1. Mg<sub>4</sub>B<sub>6</sub>O<sub>12</sub>S [R3m, no. 160]: ML-r2SCAN + SOC conduction-band spin splitting 0.0 meV
2. Y<sub>3</sub>CaAlS<sub>7</sub> [P6<sub>3</sub>, no. 173]: ML-r²SCAN highest longitudinal piezoelectric coefficient g 77 mV m/N
3. Al6OsO12 [R-3]: ML-r²SCAN C11 400 GPa
4. KInZrF<sub>6</sub> [P-31c, no. 163]: ML-r²SCAN B/G ratio 2.92
5. BaRu2Cu2B [P4/mmm]: ML-r²SCAN ε<sub>2</sub> at 1.25 eV excluding the intraband (Drude) term 18.5
6. Sr<sub>5</sub>OS<sub>4</sub> [I4, no. 79]: ML-r2SCAN+rVV10 electron effective mass along the c axis 0.55 m_0
7. Bi2MnO4 [P21/c]: ML-r²SCAN magnetic polarization J 0.000 T
8. Pd3Sn7 [C2/m]: ML-r²SCAN ε<sub>2</sub> at 2 eV excluding the intraband (Drude) term 26.9